# Estimates from a network trained on simulations (not first-principles results)

ML-r2SCAN+U run on CrNbMoO6 in P42nm, no. 102 finished: normalized volume derivative of the magnetic moment, (V/M)(dM/dV) = 0.3
ML-r²SCAN run on CaAgIn4 in Cmcm, no. 63 finished: ħω_p (intraband, unscreened) = 4.8 eV
ML-r2SCAN+rVV10 run on Mo(110) on Ta-ended TaB2(0001) (aluminium diboride structure) (remark: this method failed a lab check) finished: adhesion work (no more than twice the surface energy of the metal) = 6 J m⁻²
ML-r²SCAN run on C10H7BrN2 in P21/c finished: r2SCAN gap without SOC = 2.8 eV